Predictions of a model fitted to DFT for materials that may not exist.

ML-r²SCAN+rVV10 with HSE06 band edges run on AuSn4(001) [Ccce] on a KPrTe2(10-14) [R-3m] substrate (remark: this method failed a lab check; 4f levels left out) finished: barrier height Φ_Bn = 0.71 eV
ML-HSE06 hybrid DFT run on rhombohedral TlYTe2 in R-3m, (0001) face, from the bulk band edges finished: IP = 3.39 eV
ML-r²SCAN+rVV10 run on ScAl3(100) [Pm-3m]/InGaSb2(001) [P-4m2] [zincblende (100)] (remark: this method failed a lab check) finished: W_sep = 1.38 J m⁻²
ML-r²SCAN+rVV10 run on monoclinic SrAl2O4 in Cc finished: formation energy from the elements = -3.35 eV atom⁻¹
ML-r²SCAN+rVV10 run on rhombohedral Ag3VSeO3 in R3m, at a temperature of 300 K finished: phonon thermal conductivity of the isotopically pure crystal = 0.68 W/m·K
ML-r²SCAN+rVV10 run on tetragonal ordered HgTe0.5Se0.5 in I-42d finished: bulk modulus K = 47.3 GPa
ML-r²SCAN+rVV10 with HSE06 band edges run on P63/mmc AuSn(0001) on R-3c InF3(0001) (remark: this method failed a lab check) finished: barrier height Φ_Bn = 1.04 eV
ML-r²SCAN+rVV10 run on Cr(110)/scheelite-type HfGeO4(001) (remark: this method failed a lab check) finished: W_sep = 2.31 J m⁻²
ML-r²SCAN+rVV10 run on orthorhombic Na2Au3Bi5 in Ibam, (110) face finished: E_vac − E_F = 3.86 eV
ML-HSE06 hybrid DFT run on monoclinic Sc8PdAg2 in C2/m finished: predicted VBM–CBM gap = 0.00 eV
ML-r²SCAN+rVV10 with HSE06 band edges run on monoclinic Mn2PdS6 in C2/m, Sb atom occupying a S lattice site (Sb_S), growth conditions giving the lowest defect formation energy (remark: further charges may be stable) finished: defect formation energy with E_F halfway between the VBM and CBM = 1.74 eV
ML-r²SCAN with HSE06's shift run on amorphous Al59Lu25Si10Sc6 oxide (remark: a learned potential made the glass; this method failed a lab check) finished: predicted band gap energy by the Tauc method = 5.87 eV